compound; symmetry; system; method; result
Na4Sn2Se5; P-1; (100) surface; ML-r2SCAN+rVV10; estimated forbidden gap width at the crystal surface 1.70 eV
MnTi₂S₄; #227; -; ML-r2SCAN+rVV10; absolute DOS spin polarization at EF 87.1 %
Pd₉Si₂Sb; #10; -; ML-r2SCAN meta-GGA; formation energy per atom including spin-orbit coupling -0.49 eV/atom
PbNi(TiO₃)₂; #36; at a temperature of 300 K; ML-r2SCAN+U; lattice thermal diffusivity αL 1.10 mm²/s